Surrogate-model predictions

Crystal, Functional, Remark, Separation work [J/m²]
Pnma CoB(210) on F-43m AlAs(100), ML-r2SCAN+rVV10, this method failed a lab check: work of separation, 2.13
film of P4/nmm AgLaOS(001) on F-43m NdPdBi(110), ML-r2SCAN+rVV10, -, 1.57
film of I4/mcm Zr2Ni(110) on P6_3/mmc Mo2GaC(0001), ML-r2SCAN+rVV10, -, 4.84
film of P6_3/mmc Ti3SiC2(0001) on P-31m Ta2N(10-10), ML-r2SCAN+rVV10, -, 4.19